{"compound": "GeTeSe2", "space_group": "P1", "method": "ML-HSEsol", "predicted bandgap [eV]": 1.13}
{"compound": "Ce2Rb5F12", "space_group": "C2/m", "method": "ML-HSE06", "predicted bandgap [eV]": 0.00}
{"compound": "Y8GeP3S4", "space_group": "R-3m", "method": "ML-HSE06", "predicted bandgap [eV]": 0.00}
{"compound": "ThSn3Te4PtPb2", "space_group": "F-43m", "method": "ML-HSE06", "predicted bandgap [eV]": 0.63}
{"compound": "NpBaRb2Se4", "space_group": "P2/m", "method": "ML-HSE06", "predicted bandgap [eV]": 1.85}
{"compound": "C10H16Nb2O7", "space_group": "P1", "method": "ML-HSE06", "predicted bandgap [eV]": 3.95}
{"compound": "C4H6ClN3Zn", "space_group": "P21/c", "method": "ML-HSE06", "predicted bandgap [eV]": 6.34}
{"compound": "ReCs15Se16S8", "space_group": "P1", "method": "ML-HSE06", "predicted bandgap [eV]": 1.43}